Estimated by a model fitted to DFT

Calculations on niobium at the hafnium position adjacent to titanium at the hafnium position in monoclinic hafnia (space group P21/c, monoclinic) with ML-HSE06 yield a binding energy of the complex (Nb_Hf^{-1} + Ti_Hf^{-1} → (Nb_Hf-Ti_Hf)^{-2}, isolated defects minus complex) of -0.17 eV.